Estimated by a model fitted to DFT

ferroelectric orthorhombic HfO2, nearest-neighbor pair of an extra, interstitial Na atom and W at a Hf site by ML-predicted HSE06 (remark: shallow levels aren't counted) → thermodynamic charge transition level (+1/0) from the valence band 4.57 eV
4H-SiC, Cl on C's site next to Nb on Si's site by surrogate HSE06 → binding energy (positive if they attract) (Cl_C(+1) + Nb_Si(0) → Cl_C–Nb_Si(+1)) 1.87 eV
θ-Al2O3, Sn on Al's site next to interstitial Cr by surrogate HSE06 → binding energy, neutral complex from neutral partners 1.22 eV